Predictions of a model fitted to DFT (not simulated directly):

compound & symmetry & method & remark & result \\
\hline
La$_{3}$V$_{6}$In$_{18}$Ag$_{3}$W$_{2}$ & R3m, #160 & ML-r2SCAN & - & formation energy -0.17 eV per atom \\
Sr$_{3}$Mo/a-Al$_{2}$O$_{3}$ interface & - & ML-r2SCAN & a learned potential made the glass & unrelaxed interfacial separation energy per unit area 2.56 J m-2 \\